Approximate values: calculated results with some random noise added.

[approximate r²SCAN] The upper bound on the migration barrier (in all three dimensions) for interstitial W diffusion in gallium nitride (GaN) (P6₃mc, hexagonal, wurtzite, +2 charge state, unpaired electrons: 2) is 1.45 eV.
Note that the approximate r²SCAN upper bound on the migration barrier (in all three dimensions) for interstitial Ta diffusion in gallium nitride (GaN) (P6₃mc, hexagonal, wurtzite, +2 charge state, unpaired electrons: 1) is about 1.9 eV.
The upper bound on the migration barrier (in all three dimensions) that approximate r²SCAN assigns to In migration by the interstitial mechanism in La2O3 (P-3m1, hexagonal, charge +3) (remark: The lowest form's or the saddle's largest moves, in the smaller cell and then in HSE06, add up to over 0.8 Å, so HSE06's value is less sure) is 2.85 eV.
This section concerns Vac_Ge-mediated W_Ge diffusion in germanium dioxide (GeO₂) (P4₂/mnm, tetragonal, rutile, -2 charge state), whose upper bound on the migration barrier (in all three dimensions) in approximate r²SCAN is 5.81 eV.
With the approximate r²SCAN functional, the upper bound on the migration barrier (in all three dimensions) for interstitial Cr diffusion in yttrium fluoride (YF₃) (Pnma, orthorhombic, orthorhombic, +3 charge state, unpaired electrons: 3) (remark: The lowest form's or the saddle's largest moves, in the smaller cell and then in HSE06, add up to over 0.8 Å, so HSE06's value is less sure) works out to 3.25 eV.
For interstitial Au diffusion in germanium dioxide (GeO₂) (P3₁21, trigonal, α-quartz, +1 charge state), the approximate r²SCAN upper bound on the migration barrier (in all three dimensions) is 1.10 eV.
For the upper bound on the migration barrier (in all three dimensions) for Al migration by the interstitial mechanism in SiC (P63mc, 4H, charge +3), the approximate r²SCAN value is about 2.99 eV.
Checked the approximate r²SCAN upper bound on the migration barrier (in all three dimensions) for Li migration by the interstitial mechanism in YF3 (Pnma, orthorhombic, charge +1) and got 1.71 eV.
Modelling Vac_O-mediated Cl_O diffusion in beryllium oxide (BeO) (P6₃mc, hexagonal, wurtzite, +1 charge state) (remark: At the highest saddle the closed shell isn't the lowest electronic state) with approximate r²SCAN, one finds that the upper bound on the migration barrier (in all three dimensions) is 5.4 eV.
When interstitial W diffusion in ordered Hf₀.₅Zr₀.₅O₂ (Pc, monoclinic, ordered ferroelectric, +2 charge state) is treated with approximate r²SCAN, the upper bound on the migration barrier (in all three dimensions) is 3.84 eV.
Approximate r²SCAN puts the upper bound on the migration barrier (in all three dimensions) for Vac_Zn-mediated Na_Zn diffusion in zinc oxide (ZnO) (P6₃mc, hexagonal, wurtzite, -3 charge state) (remark: The guest and the vacancy have formal charges of one sign, so they may repel, and be kept together only by the definition) at 0.93 eV.
The upper bound on the migration barrier (in all three dimensions) obtained with approximate r²SCAN for Vac_O-mediated N_O diffusion in YAG (Y₃Al₅O₁₂) (Ia-3d, cubic, garnet, -1 charge state) (remark: At the highest saddle the closed shell isn't the lowest electronic state) is about 4.1 eV.
Density functional theory with approximate r²SCAN puts the upper bound on the migration barrier (in all three dimensions) for interstitial Ti diffusion in hafnium silicate (HfSiO₄) (I4₁/amd, tetragonal, zircon-type, +2 charge state, unpaired electrons: 2) at about 2.98 eV.
For P migration by the interstitial mechanism in WSe2 (P63/mmc, bulk 2H, charge +1) (remark: r2SCAN's barrier changed by +0.12 eV from the smaller supercell to the larger, so it may not be converged in the cell's size; At the lowest form or the saddle a carrier is only weakly bound, and spreads over much of the supercell), the approximate r²SCAN upper bound on the migration barrier (in all three dimensions) is 2.26 eV.
